# Machine-learning estimates for possibly hypothetical materials (not simulated directly)

Task: estimate the ML-r2SCAN result for ZrGe2V9 (space group R-3m).
Answer: interband ε2 (3 eV) 21

Task: estimate the ML-r2SCAN result for La₈Sc₄Au₃Se₉ (space group P3̄m1, #164).
Answer: interband ε2 (3 eV) 5.0

Task: estimate the ML-r2SCAN result for Ir₅Cr₄Pd (space group P4/mmm, #123).
Answer: interband ε2 (3 eV) 22

Q: What does ML-r2SCAN give for LiMgZrAl (space group F4̄3m, #216)?
A: The interband ε2 (3 eV) is 15.

Q: What does ML-r2SCAN give for Hf₄AlCo₈Sn₃ (space group P2₁, #4)?
A: The interband ε2 (3 eV) is 19.

Task: estimate the ML-r2SCAN+rVV10 result for La₁₂Cu₂Bi₂Sb₇N₉ (space group Pmmm, #47).
Answer: interband ε2 (3 eV) 12

Task: estimate the ML-r2SCAN result for ScNi₁₇GeIr₁₂Rh₉ (space group Pmm2, #25).
Answer: interband ε2 (3 eV) 17

Q: What does ML-r2SCAN give for YRh2In3 (space group Cmmm)?
A: The interband ε2 (3 eV) is 11.

Q: What does ML-r2SCAN give for ZrPd₄Au₇ (space group Cmmm, #65)?
A: The interband ε2 (3 eV) is 14.

Task: estimate the ML-r2SCAN result for Sc₂TiNbN₄ (space group P2/m, #10).
Answer: interband ε2 (3 eV) 3.2

Task: estimate the ML-r2SCAN result for CaBa2Rh (space group P63/mmc).
Answer: interband ε2 (3 eV) 7.3

Task: estimate the ML-r2SCAN result for Pd₂Ga₃ (space group P3̄m1, #164).
Answer: interband ε2 (3 eV) 13